Estimated by a model fitted to DFT

estimated r2SCAN+rVV10 predicts that Cmcm Fe3Al2Si4(010) on C2/m NbTe2(20-1) has an ideal work of separation (W_sep) of 1.4 J m-2.

estimated r2SCAN+rVV10 predicts that orthorhombic Fe3Al2Si4(021) on an orthorhombic Ag2SeO4(111) substrate (remark: this method failed a lab check: work of separation) has an ideal work of separation (W_sep) of 2.09 J m-2.